Surrogate-model predictions

Compound & Theory & Remark & Result \\
\hline
P6/mmm TiB2(10-11) on P63/mmc Ti2GaN(0001) & surrogate r2SCAN+rVV10 & - & work of separation per unit area 4.76 J/m^2 \\
MoO2(101) (P4_2/mnm)/BaMg2Bi2(0001) (P-3m1) junction & surrogate r2SCAN+rVV10 & this method failed a lab check: work of separation & work of separation per unit area 1.34 J/m^2 \\
SiC2N4(100) (Pn-3m)/BaS3(001) (P-42_1m) junction & surrogate r2SCAN+rVV10 & - & work of separation per unit area 1.25 J/m^2 \\
Ir(111)/MgSiN2(100) interface & surrogate r2SCAN+rVV10 & this method failed its lab check & interface separation energy 2.51 J/m^2 \\
CuZn(110)/Si-terminated La2SiO5(010) interface & surrogate r2SCAN+rVV10 & this method failed a lab check: a work of adhesion's change between two substrates & interface separation energy 0.75 J/m^2 \\
CoGa3(100) (P4_2/mnm)/YIr2(111) (Fd-3m) junction & surrogate r2SCAN+rVV10 & - & work of separation per unit area 3.88 J/m^2 \\
Pt2Ge(11-21) (P-62m)/Na(111) (Im-3m) junction & surrogate r2SCAN+rVV10 & - & work of separation per unit area 1.73 J/m^2 \\
P4/mmm TiAlN2(001) [rock salt (100)] on I-4 Zr3Te(100) & surrogate r2SCAN+rVV10 & - & work of separation per unit area 2.37 J/m^2 \\
Cr5B3(001) (I4/mcm)/MnIr(112) (P4/mmm) junction & surrogate r2SCAN+rVV10 & - & work of separation per unit area 5.35 J/m^2 \\
P63/mmc Zr(0001) on Fm-3m PbSe(111) & surrogate r2SCAN+rVV10 & this method failed a lab check: work of separation & work of separation per unit area 2.38 J/m^2 \\
Pb(111)/Si-terminated V3Si(111) interface & surrogate r2SCAN+rVV10 & this method has passed no lab check, and failed one on pairs that react & interface separation energy 1.91 J/m^2 \\
Ta(110)/TiSi(110) interface & surrogate r2SCAN+rVV10 & this method has passed no lab check, and failed one on pairs that react & interface separation energy 3.61 J/m^2 \\
LiBr(110) (Fm-3m)/ZnO(11-20) (P6_3mc) junction & surrogate r2SCAN+rVV10 & - & work of separation per unit area 0.57 J/m^2 \\
ZrGe2(001) (Cmcm)/Bi3Se4(0001) (R-3m) junction & surrogate r2SCAN+rVV10 & - & work of separation per unit area 0.94 J/m^2 \\
TmAu(100) (Pm-3m)/MgS(100) (Fm-3m) junction & surrogate r2SCAN+rVV10 & this method failed a lab check: work of separation & work of separation per unit area 1.47 J/m^2 \\
Fm-3m PrH2(110) on P-4m2 Si3Ge(112) [diamond structure (110)] & surrogate r2SCAN+rVV10 & this method failed a lab check: work of separation & work of separation per unit area 2.28 J/m^2 \\
TiAl3(101) (I4/mmm)/Sm2O2S(01-11) (P-3m1) junction & surrogate r2SCAN+rVV10 & this method failed a lab check: work of separation & work of separation per unit area 1.49 J/m^2 \\
P6/mmm YCu5(0001) on I-42m Cu2CdSiTe4(001) & surrogate r2SCAN+rVV10 & this method failed a lab check: work of separation & work of separation per unit area 1.68 J/m^2 \\
Tl(0001)/Al-terminated Ta2AlC(0001) interface & surrogate r2SCAN+rVV10 & this method has passed no lab check, and failed one on pairs that react & interface separation energy 1.48 J/m^2 \\
Ta2AlC(0001) (P6_3/mmc)/Co(111) (Fm-3m) junction & surrogate r2SCAN+rVV10 & - & work of separation per unit area 5.42 J/m^2 \\
Pd(111) (Fm-3m)/YSF(0001) (P6_3/mmc) junction & surrogate r2SCAN+rVV10 & this method failed a lab check: work of separation & work of separation per unit area 0.62 J/m^2 \\
Sc(0001)/CeO2(111) interface & surrogate r2SCAN+rVV10 & this method failed a lab check: a work of adhesion's change between two substrates & interface separation energy 3.46 J/m^2 \\
I4/mmm SrGa4(112) on I4/mmm Pt2Si(100) & surrogate r2SCAN+rVV10 & - & work of separation per unit area 2.24 J/m^2 \\
Pmmn Ag3Sn(100) on Pm-3m Fe4N(111) & surrogate r2SCAN+rVV10 & - & work of separation per unit area 2.86 J/m^2 \\